Estimates, from a fitted model

# ML-estimated bandgap [electron-volts]; ML-estimated Young modulus [GPa]
Zn2Si0.06Sn0.94GeAs4: 0.93 90
RbIn5Se8: 1.90 34
Mg0.5Cd0.5S: 3.52 51
K3Bi1.06Sb0.94Br9: 2.34 18
Eu0.8Yb0.2H3: 1.77 68
PbI4 (lead(IV) iodide): 1.64 15
LiBi0.85Sb0.15P2Se6: 1.38 32
AgYGeS4: 2.61 59
SrAg2SnSe4: 1.23 37
La0.6LiY0.4SiS4: 3.52 60
CuGdHgSe3: 1.42 55
Cs3.68Pb0.32CaBr6: 4.74 18
Sr3CrN0.75Cl2.25H0.22: 1.12 56
Al2Hg2Se5: 1.83 48
K3Si3AgSe8: 2.46 25
GaNaCs2Cl6: 5.31 28
Y3GaSe6: 2.03 71
LiAs0.1Bi0.9S2: 0.84 49
Cd6Zn5GeSe13: 1.91 53
Ca2CrIr0.06W0.94O6: 1.34 220
Zn0.43In0.57S: 2.32 58
NaSb(SO4)2: 4.60 42
AgDyS2: 2.45 63
Cs2AgBi0.55Sb0.45Br6: 2.15 23
BiTlSeTe: 0.05 50
ErS2: 1.99 120
Cd0.91Y0.09O: 2.74 110
CuCd2InSe3.8S0.2: 1.12 50
Fe4GaS8: 0.47 100
Na4Cs3B7O14: 5.57 43
CrFe(SbS3)2: 0.79 65
Ba3InO4F: 4.11 90